compound; space group; theory; distance to the next valence band [eV]
Sr10N5ICl4; C2; ML-r²SCAN+rVV10; 0.001